Estimates for ideal, clean interfaces

Within ML-predicted r²SCAN+rVV10, barium hydride iodide (001) [P4/nmm] on sodium fluoride (100) [Fm$\bar{3}$m] is found to have a work of separation per unit area of 0.16 J m-2. Within ML-predicted r²SCAN+rVV10, iron monostannide (20$\bar{2}$1) [P6/mmm] on SrAs(10$\bar{1}$0) [P$\bar{6}$2m] (remark: this method failed a lab check: work of separation) is found to have a work of separation per unit area of 1.38 J m-2. Pm-3m NbRh3(110) on P6/mmm TiB2(0001) was studied in ML-predicted r²SCAN+rVV10, where its work of separation per unit area equals 6.13 J m-2. Within ML-predicted r²SCAN+rVV10, barium zinc oxysulfide (011) [Cmcm] on cadmium bromide (0001) [P6$_{3}$mc] [4H polytype] is found to have a work of separation per unit area of 0.33 J m-2. BaHfN$_{2}$(001) [P4/nmm] on cesium lead bromide (010) [Pnma] was studied in ML-predicted r²SCAN+rVV10, where its work of separation per unit area equals 0.73 J m-2. Ti$_{2}$AlC(0001) [P6$_{3}$/mmc] on molybdenum monoboride (001) [I4$_{1}$/amd] was studied in ML-predicted r²SCAN+rVV10, where its work of separation per unit area equals 5.28 J m-2. Within ML-predicted r²SCAN+rVV10, titanium diboride (10$\bar{1}$1) [P6/mmm] on magnesium chloride (0001) [P$\bar{3}$m1] (remark: this method failed a lab check: work of separation) is found to have a work of separation per unit area of 0.36 J m-2. TbZn(100) [Pm$\bar{3}$m] on tetraindium triselenide (100) [Pnnm] was studied in ML-predicted r²SCAN+rVV10 (remark: this method failed a lab check: work of separation), where its work of separation per unit area equals 2.72 J m-2. aluminum fluoride (01$\bar{1}$2) [R$\bar{3}$c] on molybdenum disulfide (0001) [R3m] was studied in ML-predicted r²SCAN+rVV10, where its work of separation per unit area equals 0.21 J m-2. NdMg$_{2}$(110) [Fd$\bar{3}$m] on RbLuSe$_{2}$(10$\bar{1}$4) [R$\bar{3}$m] was studied in ML-predicted r²SCAN+rVV10 (remark: this method failed a lab check: work of separation), where its work of separation per unit area equals 0.84 J m-2. Within ML-predicted r²SCAN+rVV10, potassium triselenide (110) [Cmc2$_{1}$] on lithium selenide (111) [Fm$\bar{3}$m] is found to have a work of separation per unit area of 0.25 J m-2. beryllium sulfide (110) [F$\bar{4}$3m] on CuBS$_{2}$(101) [I$\bar{4}$2d] was studied in ML-predicted r²SCAN+rVV10, where its work of separation per unit area equals 0.59 J m-2. boron nitride (110) [F$\bar{4}$3m] on copper aluminum disulfide (110) [I$\bar{4}$2d] was studied in ML-predicted r²SCAN+rVV10, where its work of separation per unit area equals 1.13 J m-2. Within ML-predicted r²SCAN+rVV10, dimolybdenum carbide (111) [Pbcn] on YNi$_{2}$(100) [Fd$\bar{3}$m] is found to have a work of separation per unit area of 3.96 J m-2. Within ML-predicted r²SCAN+rVV10, nickel diantimonide (101) [Pnnm] on copper(110) [Fm$\bar{3}$m] is found to have a work of separation per unit area of 1.98 J m-2. Within ML-predicted r²SCAN+rVV10, P-6m2 MoP(10-10) on Pnma Ca3SiO(100) (remark: this method failed a lab check: work of separation) is found to have a work of separation per unit area of 1.74 J m-2.